ML estimates (not first-principles results).

rhombohedral intermetallic Zr3Ni4Sn (R-3m, No. 166) by ML-DFT-r2SCAN → volume 16.0 Å³ per atom
orthorhombic zirconium germanide ZrGe5 (Pmma, No. 51) by ML-DFT-r2SCAN → daylight through a 10 nm film 12.9 %
triclinic Sr2CoSbO6 (P-1, No. 2), (1-12) slab by ML-DFT-r2SCAN → tensile surface stress averaged over directions -0.22 N/m
monoclinic NiFeP4O12 (C2/c, No. 15) by ML-r2SCAN+U shifted to the HSE06 gap → efficiency of an ideal solar cell 0.5 μm thick by direct absorption 0.1 %